Q: What does ML-r²SCAN+rVV10 give for melt-quenched amorphous Ta2O5-SiO2-Al2O3 (38.7 mol% SiO2 and 19.4 mol% Al2O3, balance Ta2O5) (remark: a learned potential made the glass)?
A: The material density is 5.42 g/cm³.

Q: What does ML-r²SCAN+rVV10 give for amorphous Ge29Sb35S36 (remark: a learned potential made the glass)?
A: The material density is 4.59 g/cm³.

Task: estimate the ML-r²SCAN+rVV10 result for amorphous Hf64Ti15Zr15Al6 oxide (remark: a learned potential made the glass).
Answer: material density 7.85 g/cm³

Q: What does ML-r²SCAN+rVV10 give for melt-quenched amorphous Ta2O5-Al2O3-SiO2 (31.9 mol% SiO2 and 26.9 mol% Al2O3, balance Ta2O5) (remark: a learned potential made the glass)?
A: The material density is 5.44 g/cm³.

Task: estimate the ML-DFT-r2SCAN result for a-B18Co45Fe30Zr7 (remark: a learned potential made the glass).
Answer: material density 7.83 g/cm³

Task: estimate the ML-r²SCAN+rVV10 result for amorphous Si65Zr35 oxide (remark: a learned potential made the glass).
Answer: material density 3.21 g/cm³

Task: estimate the ML-r²SCAN+rVV10 result for melt-quenched amorphous Al2O3-SiO2-ZrO2-TiO2 (31.1 mol% ZrO2, 19.8 mol% Al2O3 and 8.4 mol% TiO2, balance SiO2) (remark: a learned potential made the glass).
Answer: material density 3.47 g/cm³

Task: estimate the ML-r²SCAN+rVV10 result for melt-quenched amorphous SiO2-Ta2O5-B2O3-TiO2 (11.6 mol% TiO2, 9.3 mol% Ta2O5 and 7 mol% B2O3, balance SiO2) (remark: a learned potential made the glass).
Answer: material density 3.18 g/cm³

Q: What does ML-r²SCAN+rVV10 give for melt-quenched amorphous ZnO-Ga2O3-In2O3-SnO2 (16.6 mol% SnO2, 10.1 mol% Ga2O3 and 8.3 mol% In2O3, balance ZnO) (remark: a learned potential made the glass)?
A: The material density is 5.95 g/cm³.

Task: estimate the ML-r²SCAN+rVV10 result for amorphous Si12Te54Se34 (remark: a learned potential made the glass).
Answer: material density 4.82 g/cm³

Q: What does ML-r²SCAN+rVV10 give for melt-quenched amorphous Te0.79Nb0.1Ge0.07Al0.04O2.03 (remark: a learned potential made the glass)?
A: The material density is 5.33 g/cm³.

Task: estimate the ML-r²SCAN+rVV10 result for melt-quenched amorphous In2O3-GeO2-ZrO2 (39.4 mol% GeO2 and 14.6 mol% ZrO2, balance In2O3) (remark: a learned potential made the glass).
Answer: material density 6.08 g/cm³

Task: estimate the ML-r²SCAN+rVV10 result for amorphous Si65B29Ti6 oxide (remark: a learned potential made the glass).
Answer: material density 2.17 g/cm³

Task: estimate the ML-r²SCAN+rVV10 result for melt-quenched amorphous HfO2-Al2O3-MgO (20.3 mol% MgO and 13 mol% Al2O3, balance HfO2) (remark: a learned potential made the glass).
Answer: material density 7.47 g/cm³

Q: What does ML-r²SCAN+rVV10 give for melt-quenched amorphous HfO2-La2O3-Ta2O5 (23.8 mol% La2O3 and 12.2 mol% Ta2O5, balance HfO2) (remark: a learned potential made the glass)?
A: The material density is 8.02 g/cm³.

Q: What does ML-r²SCAN+rVV10 give for melt-quenched amorphous As3S9Sb17Te71 (remark: a learned potential made the glass)?
A: The material density is 5.60 g/cm³.

Task: estimate the ML-r²SCAN+rVV10 result for amorphous Ta59Si31Zr10 oxide (remark: a learned potential made the glass).
Answer: material density 5.71 g/cm³

Task: estimate the ML-r²SCAN+rVV10 result for melt-quenched amorphous Ge6S30Se64 (remark: a learned potential made the glass).
Answer: material density 3.56 g/cm³

Q: What does ML-r²SCAN+rVV10 give for amorphous Cr74Al20Ge6 oxide (remark: a learned potential made the glass)?
A: The material density is 3.82 g/cm³.

Task: estimate the ML-r²SCAN+rVV10 result for melt-quenched amorphous Si37Sn26Te37 (remark: a learned potential made the glass).
Answer: material density 4.85 g/cm³

Q: What does ML-r²SCAN+rVV10 give for melt-quenched amorphous Nb0.69Si0.22Mg0.09OxNy (N/(N+O) = 0.5) (remark: a learned potential made the glass)?
A: The material density is 4.62 g/cm³.

Q: What does ML-r²SCAN+rVV10 give for amorphous Ti70Zr18Fe12 oxide (remark: a learned potential made the glass)?
A: The material density is 4.39 g/cm³.

Task: estimate the ML-r²SCAN+rVV10 result for melt-quenched amorphous TiO2-SrO (47 mol% SrO, balance TiO2) (remark: a learned potential made the glass).
Answer: material density 4.15 g/cm³

Task: estimate the ML-r²SCAN+rVV10 result for melt-quenched amorphous La2O3-TiO2-B2O3 (45 mol% TiO2 and 3.9 mol% B2O3, balance La2O3) (remark: a learned potential made the glass).
Answer: material density 5.61 g/cm³

Task: estimate the ML-r²SCAN+rVV10 result for amorphous Zr92Sr8 oxide (remark: a learned potential made the glass).
Answer: material density 5.39 g/cm³

Q: What does ML-r²SCAN+rVV10 give for amorphous Al53Ta38Ti9 oxide (remark: a learned potential made the glass)?
A: The material density is 5.51 g/cm³.

Task: estimate the ML-r²SCAN+rVV10 result for melt-quenched amorphous Ge63P9S21Sb7 (remark: a learned potential made the glass).
Answer: material density 4.55 g/cm³

Task: estimate the ML-r²SCAN+rVV10 result for melt-quenched amorphous Si0.48Hf0.34Ge0.18O2 (remark: a learned potential made the glass).
Answer: material density 4.64 g/cm³

Task: estimate the ML-r²SCAN+rVV10 result for melt-quenched amorphous As8In36Se11Te45 (remark: a learned potential made the glass).
Answer: material density 5.64 g/cm³

Q: What does ML-r²SCAN+rVV10 give for melt-quenched amorphous Ga2O3-SrO-WO3-ZnO (27.3 mol% SrO, 15.8 mol% WO3 and 12.9 mol% ZnO, balance Ga2O3) (remark: a learned potential made the glass)?
A: The material density is 5.26 g/cm³.

Task: estimate the ML-r²SCAN+rVV10 result for melt-quenched amorphous CaO-GeO2-SrO (14 mol% GeO2 and 11 mol% SrO, balance CaO) (remark: a learned potential made the glass).
Answer: material density 3.43 g/cm³

Task: estimate the ML-DFT-r2SCAN result for a-B12Fe79W9 (remark: a learned potential made the glass).
Answer: material density 8.96 g/cm³